Approximate values from a learned model.

Calculations on FeSn6Al3 (10-11) (P-3m1) with ML-r²SCAN yield a surface formation energy of 0.54 J/m².
Calculations on Si2Sn3Ge3O16 (P21) with ML-r²SCAN yield a K0 of 192 GPa.
Calculations on Ti3Mn2Al3V (C2/m) with ML-r²SCAN yield a K0 of 107 GPa.
With ML-r2SCAN+rVV10 with HSE06 band edges, we obtain for Mg on S's site in MgSb2Se2S2 (Pnma) (remark: further charges may be stable) a (1+/0) charge transition level above the VBM of 1.22 eV.
With ML-r2SCAN+rVV10, we obtain for trigonal Te(10-10) on t-ZrO2(100) (remark: this method failed a lab check) a work of separation per unit area of 0.44 J/m².
With ML-r²SCAN, we obtain for the OsO2/Si(111) interface a γ_int of -4.70 J/m².
With ML-r²SCAN, we obtain for Ba8Pd2Pt (C2/m) a predicted E_gap of 0.00 eV.
With ML-r²SCAN, we obtain for NaAgGeSe3 (P21/m) a CBM effective mass of 0.32 mₑ.